None of the values below was calculated or measured; each is a machine-learned estimate of what the named method would yield. Some random noise has been added.

We consider one H atom in an interstitial position sitting between the NiAs2 film and the Si (001) surface (remark: an idealized interface), for which the surrogate DFT (r2SCAN) bulk-to-interface segregation energy is -0.98 eV.
With surrogate DFT (r2SCAN), the interface segregation energy for interstitial Zn at the interface that Si (111) forms with LaOs2 (remark: an idealized interface) is about -2.02 eV.
Turning to the Cr–Mo complex (Cr(i)–Mo(i)) in silicon-I, the surrogate hybrid DFT (HSE06) binding energy Eb (neutral defects, positive means attraction) amounts to 0.99 eV.
The surrogate hybrid DFT (HSE06) functional places the binding energy (positive if they attract) (between neutral defects) for the Be_Zr–Si_O center in monoclinic ZrO₂ at about 4.2 eV.
Method: surrogate hybrid DFT (HSE06); property: complex binding energy (neutral pair from neutral constituents, energy cost of separating the pair); structure: the Y_Si–Na_i center in elemental silicon (Si); value: 1.9 eV.
We consider a film of Nb (110) on tetragonal zirconia-structured ZrO2 (101) with Mn at a coverage of 3/4 ML at the interface (remark: this method failed a lab check: a work of adhesion's change between two substrates), for which the surrogate r2SCAN+rVV10 relaxed separation work is about 2.4 J m-2.
Surrogate r2SCAN+rVV10 predicts the relaxed separation work (lower of the values for leaving the impurity on the film or on the substrate) for the Ta (110)-on-baddeleyite-structured HfO2 (-111) interface carrying Cr at 1/3 monolayer coverage (remark: this method failed a lab check: a work of adhesion's change between two substrates) to be 1.61 J m-2.
Surrogate DFT (r2SCAN) predicts the segregation energy (energy change on moving the dopant from inside the semiconductor to its most stable interface site) for a single Bi atom replacing Si at the interface of Si (110) with an overlayer of Mo3Si (remark: an idealized interface) to be -0.8 eV.
In the case of Be occupying one Ge site at the interface of a-TiO2 on Ge (001) (remark: an idealized interface; a learned potential made the glass), the segregation energy (negative when the best interface site is more stable than a site inside the semiconductor) from surrogate DFT (r2SCAN) is -1.9 eV.
